Calculated results with some random noise added

We ran approximate HSE06 on a Ca–vacancy defect pair (CaHf–VO) in monoclinic HfO2 and found that its transition level above valence band (0/-1) is 4.21 eV.

We ran approximate HSE06 on a S–vacancy defect pair (SN–VN) in wurtzite AlN [No. 186] and found that its transition level above valence band (+3/+2) is 0.62 eV.